Machine-learning estimates, not calculations

Q: What does ML-estimated r2SCAN+rVV10 give for the TiO₂(112) [I4₁/amd]/ZnGeP₂(100) [I4̄2d] interface?
A: The interfacial work of separation is 0.86 J m-2.

Task: estimate the ML-estimated r2SCAN+rVV10 result for P21/m ZrS3(001) on Fm-3m Cs2TeCl6(110).
Answer: interfacial work of separation 0.16 J m-2

Task: estimate the ML-estimated r2SCAN+rVV10 result for the MoC(112̄0) [P6̄m2]/AlF₃(101̄1) [R3̄c] interface (remark: this method failed a lab check: work of separation).
Answer: interfacial work of separation 0.95 J m-2

Task: estimate the ML-estimated r2SCAN+rVV10 result for Fm-3m TbAs(100) on R-3m Ge4As2Te7(0001) (remark: this method failed a lab check: work of separation).
Answer: interfacial work of separation 0.44 J m-2

Q: What does ML-estimated r2SCAN+rVV10 give for the CuAu(001) [P4/mmm]/Y₂C₃(100) [I4̄3d] interface?
A: The interfacial work of separation is 2.59 J m-2.

Q: What does ML-estimated r2SCAN+rVV10 give for the PtCoO₂(112̄0) [R3̄m]/Ti₆O(0001) [P3̄1c] interface?
A: The interfacial work of separation is 5.03 J m-2.

Q: What does ML-estimated r2SCAN+rVV10 give for Fm-3m YH2(111) on Pbcn Mo2C(101)?
A: The interfacial work of separation is 2.73 J m-2.

Task: estimate the ML-estimated r2SCAN+rVV10 result for the Cu₃Au(100) [Pm3̄m]/Ac(110) [Fm3̄m] interface.
Answer: interfacial work of separation 2.52 J m-2

Q: What does ML-estimated r2SCAN+rVV10 give for Y(0001) on CoSi(110) (FeSi structure) (remark: this method has passed no lab check, and failed one on pairs that react)?
A: The interfacial work of separation is 3.51 J m-2.

Task: estimate the ML-estimated r2SCAN+rVV10 result for Pm-3m CoAl(100) on P63/mmc Ta4AlC3(0001).
Answer: interfacial work of separation 6.59 J m-2

Task: estimate the ML-estimated r2SCAN+rVV10 result for the Bi₄Se₃(0001) [R3̄m]/InP(111)A [F4̄3m] interface (remark: this method failed a lab check: work of separation).
Answer: interfacial work of separation 0.47 J m-2

Task: estimate the ML-estimated r2SCAN+rVV10 result for the SrZnF₄(001) [I4₁/a]/CdO(100) [Fm3̄m] interface.
Answer: interfacial work of separation 0.74 J m-2

Task: estimate the ML-estimated r2SCAN+rVV10 result for P-31m Ta2N(0001) on Fm-3m NiSi2(111).
Answer: interfacial work of separation 4.14 J m-2

Task: estimate the ML-estimated r2SCAN+rVV10 result for the Ti₃AlC₂(0001) [P6₃/mmc]/K(100) [Im3̄m] interface.
Answer: interfacial work of separation 0.88 J m-2

Q: What does ML-estimated r2SCAN+rVV10 give for the La₂Hf₂O₇(110) [Fd3̄m]/SrN₂O₆(110) [Pa3̄] interface?
A: The interfacial work of separation is 0.85 J m-2.

Q: What does ML-estimated r2SCAN+rVV10 give for the ZrSiO₄(110) [I4₁/amd]/RbAgO(110) [I4/mmm] interface?
A: The interfacial work of separation is 0.44 J m-2.

Q: What does ML-estimated r2SCAN+rVV10 give for the Bi₂Sn₂O₇(110) [Fd3̄m]/GaSb(110) [F4̄3m] interface?
A: The interfacial work of separation is 0.6 J m-2.

Q: What does ML-estimated r2SCAN+rVV10 give for the Ta₂AlC(0001) [P6₃/mmc]/CaI₂(0001) [P3̄m1] interface (remark: this method failed a lab check: work of separation)?
A: The interfacial work of separation is 0.43 J m-2.

Q: What does ML-estimated r2SCAN+rVV10 give for Fd-3m LaNi2(110) on Fm-3m Au(111)?
A: The interfacial work of separation is 2.94 J m-2.

Q: What does ML-estimated r2SCAN+rVV10 give for the Y₂C₃(100) [I4̄3d]/NbAu₂(112̄0) [P6/mmm] interface?
A: The interfacial work of separation is 2.72 J m-2.

Q: What does ML-estimated r2SCAN+rVV10 give for the HfH₂(101) [I4/mmm]/PtSi(011) [Pnma] interface?
A: The interfacial work of separation is 2.55 J m-2.

Task: estimate the ML-estimated r2SCAN+rVV10 result for P4/mmm Sr2Nb5O9(001) on I4/mmm Pt2Si(101).
Answer: interfacial work of separation 1.71 J m-2

Q: What does ML-estimated r2SCAN+rVV10 give for the Nb₃B₂(110) [P4/mbm]/Cs₂HgO₂(001) [I4/mmm] interface (remark: this method failed a lab check: work of separation)?
A: The interfacial work of separation is 0.63 J m-2.

Q: What does ML-estimated r2SCAN+rVV10 give for Pbcn AlTaO4(010) on Pmc21 ScAlN2(010) [wurtzite (10-10)]?
A: The interfacial work of separation is 2.87 J m-2.